ML estimates (not simulated directly).

ML-r2SCAN+rVV10 run on orthorhombic LaScSe3(100) surface (space group No. 62) finished: scalar surface stress ½ Tr f (positive if tensile) = 0.74 N/m
ML-r2SCAN run on orthorhombic Ba5O10Sb2 (space group No. 36) finished: Debye temperature T_D = 300 K
ML-r2SCAN run on cubic MgO6PtRa2 (space group No. 225) finished: universal anisotropy index A^U = 0.159
ML-r2SCAN run on tetragonal Fe4Ti5Zn (space group No. 123) finished: figure of merit ρ_0λ = 22.3 ×10⁻¹⁶ Ω m²